1. Ti4Zn3Al (Pmmm): ML-r2SCAN meta-GGA modulus of rigidity (G) 66 GPa
2. monoclinic K2PtH2F8 (C2/m), (1 0 0) face: ML-r2SCAN meta-GGA specific surface energy 0.16 J m⁻²
3. monoclinic Ca3Ag3Sn (C2/m): ML-r2SCAN meta-GGA resistivity ρ at 300 K 35.4 μΩ cm
4. monoclinic As8S9 (P2/c), Sb interstitial: an ML model of the study of a defect (r²SCAN+rVV10, against HSE06's band edges) (remark: further charges may be stable) defect formation enthalpy at mid-gap EF under the growth conditions most favourable to the defect 1.98 eV